Machine-learning estimates for known or invented materials.

According to ML-r²SCAN, amorphous Si84V16 oxynitride with 36% N (remark: a learned potential made the glass) has an estimated band gap including tail states of 1.98 eV.
According to ML-RPBE, the (101) MgAu14In surface in P4/mmm has a RPBE ΔE_ads(*O) of 1.62 eV.
According to ML-r²SCAN, ScTaSi2O8 in I-4m2 (300 K) has a lattice thermal conductivity without isotope scattering of 16.7 W/(m·K).
According to ML-r²SCAN, Li2Mg4AlGaS8 in I-4 has an ε_∞ (r2SCAN) of 4.00.
According to ML-r²SCAN, Cu2Am8O21 in C2/m has an average linear thermal expansion coefficient at room temperature of 8.1 10⁻⁶/K.
According to ML-r²SCAN+rVV10, Al9B3Sb4As2P6 in P42/n has a formation energy of -0.34 eV/atom.
At the ML-HSE level, Ba2MgZrS5 in Cmc21 shows an estimated band gap of 2.00 eV.
According to ML-r²SCAN+rVV10, amorphous Hf22.3Ge9.3Ti1.7O66.7 (remark: a learned potential made the glass) has an E of 120 GPa.
According to ML-r²SCAN+rVV10, amorphous N-Sb-S-Ge (31 at.% Sb, 14 at.% S and 11 at.% Ge, balance N) (remark: a learned potential made the glass) has a dens. of 4.90 g/cm^3.
According to ML-r²SCAN, Si2BAs in P-4 has a K_0 of 113 GPa.
According to ML-r²SCAN and r²SCAN+rVV10, PdF2 in P21/c has an ion-clamped dielectric constant of 4.54.
According to ML-r²SCAN, ZrIrNb in Pnma has a resistivity ρ at 300 K of 54 μΩ-cm.